Q: What does ML-r²SCAN give for Bi3Sr2Nb3O14 in P1?
A: The estimated band gap is 2.49 eV.